Learned estimates of DFT results (not simulated directly)

Compound; Symmetry; System; Method; Formation energy [eV]
Ga5ScTi2; I4/mmm, #139; neutral missing Sc atom, μ_Sc at the Sc-rich limit; ML-r2SCAN meta-GGA; 2.4
Cl4SeSm2; C2/c, #15; neutral missing Cl atom, μ_Cl at the Cl-rich limit; ML-r2SCAN meta-GGA; 4.4
DySiO; R-3m; neutral Dy vacancy, Dy-rich; ML-r2SCAN meta-GGA; 6.2
Co2Ga3O15Sb3Sr3; I4/mmm, #139; neutral missing O atom, μ_O at the O-rich limit; ML-r2SCAN meta-GGA; 3.6